Estimates, from a fitted model

For each compound: ML-estimated band gap [eV]; ML-estimated θ_D [K]; ML-estimated thermal conductivity [W/mK]; ML-estimated nanoindentation hardness [GPa]; ML-estimated T_m [kelvins]
K₂Hg(SiS₃)₂: 2.93 210 0.76 1.51 917
Mn₁.₈Sm₀.₂GeS₄: 2.08 310 1.51 2.77 1332
Cu₁.₆Ag₀.₄CdGeS₄: 1.96 280 1.36 2.93 1203
BaGd₄B₆O₁₆: 6.28 460 3.27 8.6 1703
Li₆Zn₄Ga₂Si₃S₁₆: 3.79 350 2.42 3.45 1257
Ca₀.₄₁Ga₁.₅₉O₃: 4.87 410 5.6 6.9 1965
K₀.₇Rb₀.₃F: 10.24 290 2.51 0.342 1051
Co0.9Ni0.1TiO3: 2.25 570 3.51 7.2 1774